Approximate values: calculated results with some random noise added.

As for Si on Ga's site next to a vacancy of N in wurtzite GaN (P63mc) (remark: Si_Ga–v_N(+4) may not be converged), the trap level Et − Ev (4+/2+) with approximate HSE comes out at about 0.54 eV.
What does approximate r²SCAN give for the Em in the (0 0 1) plane (upper bound) of diffusion of the Ge_Ga-V_Ga complex in β-gallium oxide (charge state -2)? about 3.7 eV.
For tin replacing germanium or silicon at the interface of Si₀.₅Ge₀.₅ grown on (001)-oriented germanium (1.55·10¹⁴ at./cm²) (remark: the alloy is an ordered stand-in), we find the approximate r²SCAN segregation energy from bulk Ge to be about 0.0 eV.
Result for a Mg_Hf-Ga_Hf pair in HZO (Pc, #7, chemically ordered alloy) (remark: the host may rearrange around Ga_Hf–Mg_Hf(+2); the host may rearrange around Ga_Hf–Mg_Hf(+1)), approximate HSE level, trap level Et − Ev (2+/1+): about 0.32 eV.
In the case of the Sn-for-Si substitution in layer 2 of a-Ti₀.₅₀Si₀.₅₀/Si interface sample 9 (site 2, NN: 2 Ti + 4 Si), the ΦBn shift from approximate r²SCAN (VASP, relaxed, spin orbit: False) is about 0.0 eV.
Property: complex binding energy ((C_O–N_O)⁵⁺ from C_O⁴⁺ + N_O¹⁺, energy cost of separating the pair); system: a N_O-C_O pair in bixbyite indium oxide (remark: C_O–N_O(+5) may not be converged; the host may rearrange around C_O(+4)); approximate r²SCAN value: about 3.4 eV.
For the work of separation per unit area of C2/m TiO(001) on Pm-3m ZrRu(111), approximate r²SCAN+rVV10 yields about 3.71 J m-2.
Applied to the junction between MgSeTe (Te content 50%) and ZnTe, (001) orientation, at the in-plane lattice constant of ZnTe, approximate HSE06 with spin–orbit coupling gives the valence band offset Ev(MgSe₀.₅Te₀.₅) − Ev(ZnTe) as about -0.68 eV.
For the energy of the lowest-lying structure found with net charge 0 and pair distance 2.95 Å, referenced to the closest pair of a Sn_C-Sn_C pair in carbon (Fd-3m, #227) (remark: Sn_C–Sn_C(0) may not be converged), approximate r²SCAN yields -4.95 eV.
